Predictions of a model fitted to DFT (not calculations)

[ML-r²SCAN] Ba3Hf on top of amorphous ZrO2 (remark: a learned potential made the glass; this method failed a lab check): effective work function = 3.5 eV
[ML-r²SCAN] CdHf on top of amorphous SiO2 (remark: a learned potential made the glass; this method failed a lab check): effective work function = 3.7 eV
[ML-r²SCAN] crystalline Tc3TaN4 on top of amorphous HfO2 (remark: a learned potential made the glass; this method failed a lab check): effective work function = 4.1 eV
[ML-r²SCAN] crystalline Nb3TaC4 on top of amorphous Al2O3 (remark: a learned potential made the glass; this method failed a lab check): effective work function = 4.0 eV
[ML-r²SCAN] TaPb on amorphous Al2O3 (remark: a learned potential made the glass; this method failed a lab check): effective work function = 4.3 eV
[ML-r²SCAN] largely disordered BeW on top of amorphous ZrO2 (remark: a learned potential made the glass; this method failed a lab check): effective work function = 3.9 eV
[ML-r²SCAN] largely disordered Zr3Ni on top of amorphous ZrO2 (remark: a learned potential made the glass; this method failed a lab check): effective work function = 3.6 eV
[ML-r²SCAN] Nb3La on top of amorphous HfO2, with 7 O/nm² at the interface (remark: a learned potential made the glass; this method failed a lab check): effective work function = 3.4 eV
[ML-r²SCAN] crystalline AgTi on top of amorphous Al2O3, with 4.5 O/nm² at the interface (remark: a learned potential made the glass; this method failed a lab check): effective work function = 4.0 eV
[ML-r²SCAN] crystalline NbTa on amorphous HfO2 (remark: a learned potential made the glass; this method failed a lab check): effective work function = 3.8 eV
[ML-r²SCAN] AgTl on top of amorphous Al2O3 (remark: a learned potential made the glass; this method failed a lab check): effective work function = 3.8 eV
[ML-r²SCAN] AgHf on top of amorphous HfO2, with 4.5 O/nm² at the interface (remark: a learned potential made the glass; this method failed a lab check): effective work function = 3.7 eV
[ML-r²SCAN] crystalline RhVN2 on top of amorphous HfO2 (remark: a learned potential made the glass; this method failed a lab check): effective work function = 4.3 eV
[ML-r²SCAN] CoTa on top of amorphous SiO2 (remark: a learned potential made the glass; this method failed a lab check): effective work function = 4.0 eV
[ML-r²SCAN] Nb3Ru on top of amorphous Al2O3 (remark: a learned potential made the glass; this method failed a lab check): effective work function = 3.9 eV
[ML-r²SCAN] Tc3Al on top of amorphous ZrO2 (remark: a learned potential made the glass; this method failed a lab check): effective work function = 4.1 eV
[ML-r²SCAN] crystalline WIrC2 on amorphous ZrO2 with 4.5 O/nm² between them (remark: a learned potential made the glass; this method failed a lab check): effective work function = 4.6 eV
[ML-r²SCAN] YNi on top of amorphous SiO2 (remark: a learned potential made the glass; this method failed a lab check): effective work function = 3.2 eV
[ML-r²SCAN] crystalline IrN on top of amorphous HfO2, with 7 O/nm² at the interface (remark: a learned potential made the glass; this method failed a lab check): effective work function = 5.7 eV
[ML-r²SCAN] crystalline Mo3ZrN4 on amorphous HfO2 with 4.5 O/nm² between them (remark: a learned potential made the glass; this method failed a lab check): effective work function = 4.9 eV
[ML-r²SCAN] largely disordered CaRu on top of amorphous Al2O3, with 2 O/nm² at the interface (remark: a learned potential made the glass; this method failed a lab check): effective work function = 3.2 eV
[ML-r²SCAN] Al3Ga on top of amorphous HfO2 (remark: a learned potential made the glass; this method failed a lab check): effective work function = 3.5 eV
[ML-r²SCAN] Sc3Ni on top of amorphous HfO2 (remark: a learned potential made the glass; this method failed a lab check): effective work function = 3.3 eV
[ML-r²SCAN] AlSi on top of amorphous Al2O3, with 4.5 O/nm² at the interface (remark: a learned potential made the glass; this method failed a lab check): effective work function = 3.8 eV
[ML-r²SCAN] Ti3Ba on top of amorphous Al2O3 (remark: a learned potential made the glass; this method failed a lab check): effective work function = 3.2 eV
[ML-r²SCAN] crystalline TiAlN2 on amorphous SiO2 (remark: a learned potential made the glass; this method failed a lab check): effective work function = 3.2 eV
[ML-r²SCAN] crystalline TaTi on amorphous HfO2 with 7 O/nm² between them (remark: a learned potential made the glass; this method failed a lab check): effective work function = 3.8 eV
[ML-r²SCAN] HfSi3 on top of amorphous Al2O3 (remark: a learned potential made the glass; this method failed a lab check): effective work function = 4.1 eV
[ML-r²SCAN] crystalline Zr3HfN4 on top of amorphous HfSiO4 (remark: a learned potential made the glass; this method failed a lab check): effective work function = 3.9 eV
[ML-r²SCAN] IrTi on top of amorphous SiO2 (remark: a learned potential made the glass; this method failed a lab check): effective work function = 3.9 eV
[ML-r²SCAN] Ir3Ca on top of amorphous ZrO2 (remark: a learned potential made the glass; this method failed a lab check): effective work function = 3.8 eV
[ML-r²SCAN] crystalline Rh3Nb on amorphous HfO2 (remark: a learned potential made the glass; this method failed a lab check): effective work function = 4.4 eV